ML-r2SCAN gives BiGaIr2Ca (No. 129) a Drude plasma energy ħΩ_p of 3.66 eV. ML-HSE06 gives the (110) facet of MoSc2O6 (No. 136) (from the bulk band edges) an ionization energy of 8.06 eV. ML-HSE06 predicts that the (10-14) facet of Ba3NdB3O9 (No. 148) (from the bulk band edges) (remark: 4f levels left out) has an ionization energy of 5.97 eV. ML-r²SCAN+rVV10 predicts that P4/mmm CoPt(101) on P63/mmc TlInS2(0001) (remark: this method failed a lab check) has a work of separation W_sep of 0.83 J/m². ML-r²SCAN+rVV10 predicts that amorphous Ti46Zr29Al20Si5 oxide (remark: a learned potential made the glass) has a formation energy per atom of -3.38 eV per atom. ML-r2SCAN predicts that Mn4PdGe2 (I-42d) has an enthalpy of formation of -0.24 eV per atom. ML-HSE06 + spin-orbit coupling gives the Cd0.5Mg0.5S0.625Se0.375–In0.625Al0.25Ga0.125As heterointerface, (001) orientation, at the in-plane lattice constant of InP (remark: this method failed a lab check) a conduction-band edge of In0.625Al0.25Ga0.125As above that of Cd0.5Mg0.5S0.625Se0.375 of -0.28 eV. ML-r2SCAN predicts that euclase (BeAlSiO5H) has a static dielectric constant ε0 of 6.7. ML-r²SCAN with HSE06 band edges gives interstitial H in BaTi4O9 (Pmmn) (in the growth that favours it most) (remark: further charges may be stable) a formation energy with the Fermi level at midgap of -0.13 eV. ML-HSE06 + spin-orbit coupling predicts that the Ge0.125Si0.875–Sn0.03125Ge0.96875 heterointerface, (110) orientation, at the in-plane lattice constant of Ge (remark: this method failed a lab check) has a valence-band edge of Si0.875Ge0.125 above that of Ge0.96875Sn0.03125 of -0.57 eV. ML-r2SCAN gives CrMo4W3 (No. 123) an enthalpy of formation of 0.07 eV per atom. ML-r2SCAN gives the (10-10) surface of NiZn2O3 (P61) an ionization energy of 5.29 eV. ML-RPBE predicts that the (001) facet of FeKSeS (No. 5) has an E_ads of NH2 (RPBE) of 0.93 eV. ML-r²SCAN with HSE06's shift gives non-crystalline (P0.67Ta0.33)2O5 (remark: a learned potential made the glass; this method failed a lab check) an estimated optical band gap (Tauc) of 4.87 eV. ML-r²SCAN+rVV10 with HSE06 band edges predicts that the Bi2Te3 monolayer/Pd (100) interface (remark: this method failed a lab check) has an Ec − EF at the interface of -0.38 eV. ML-r²SCAN, quasi-harmonic to first order gives Bi2Ag2Fe3ZrO10 (No. 194) a r2SCAN-calculated average linear thermal expansivity at T = 300 K of 6.4 10⁻⁶/K. ML-r²SCAN+rVV10 with HSE06 band edges gives the orthorhombic Sr3P4 (110)/cubic ScNiBi (110) heterointerface a valence-band edge of Sr3P4 above that of ScNiBi of -1.13 eV. ML-r²SCAN+rVV10 predicts that Mo (110) deposited on TaC (001) (remark: this method failed a lab check) has a work of separation W_sep of 3.85 J/m². ML-r2SCAN predicts that Cs2Li14Pb3O14 (Immm) has a bulk modulus B of 78 GPa. ML-r²SCAN with hybrid band edges predicts that GaN covered by amorphous Si0.1Ti0.9O2 (remark: a learned potential made the glass; this method failed a lab check) has a conduction-band edge of Ti0.9Si0.1O2 above that of GaN of 0.78 eV. ML-r²SCAN+rVV10 with HSE06 band edges gives Ce (001) deposited on diamond-structured C (110) an Ec − EF at the interface of 4.11 eV. ML-r²SCAN+rVV10 with HSE06 band edges predicts that Li (110) deposited on Ta2O5 (100) has an Ec − EF at the interface of 0.41 eV. ML-r²SCAN+U, with HSE06's ε∞ gives Ba2YNa3O6 (P4/mmm) a static dielectric constant ε0 of 17.8. ML-r²SCAN+rVV10 predicts that the (11-23) surface of BaTcON2H (R3m) has an ionization energy of 3.81 eV. ML-r2SCAN gives the Y5Si3/SiGe (001) interface an energy per unit interface area of 0.11 J/m². ML-r²SCAN+U gives PdCdO3 (No. 62) an effective hole mass of 2.46 m_0. ML-r²SCAN with HSE06's shift gives amorphous Ge33Si32Te35 (remark: a learned potential made the glass; this method failed a lab check) an estimated optical band gap (Tauc) of 0.63 eV. ML-r2SCAN predicts that Pd2Sn12Cr (No. 12) has a Drude plasma energy ħΩ_p of 3.40 eV. ML-r2SCAN gives SrLa2Co2SiS2 (Fmm2) an estimated energy gap of 0.00 eV. ML-r²SCAN+rVV10 gives monoclinic MoO2 (010) on top of hexagonal SrAs (10-10) (remark: this method failed a lab check) a work of separation W_sep of 1.60 J/m². ML-r²SCAN+U predicts that MnAsO4·H2O (No. 15) has an estimated energy gap of 2.20 eV. ML-r²SCAN+rVV10 with HSE06 band edges gives the rhombohedral Ge4As2Te7 (0001)/zinc-blende ZnTe (100) heterointerface, fit 3 a valence-band edge of Ge4As2Te7 above that of ZnTe of 0.01 eV.